Surrogate-model predictions

cubic SrMg(100)/cubic Al(100) by estimated r²SCAN+rVV10 => work of separation 1.8 J/m²
Fd-3m TiW(110) [bcc (110)] on Pm-3m LaCd(110) by estimated r²SCAN+rVV10 => work of separation 2.6 J/m²
rhombohedral RbDyS₂(0001)/rhombohedral NaYS₂(0001) by estimated r²SCAN+rVV10 => work of separation 1.2 J/m²
hexagonal Zr₃Al₃C₅(0001)/cubic HoAs(100) by estimated r²SCAN+rVV10 => work of separation 1.6 J/m²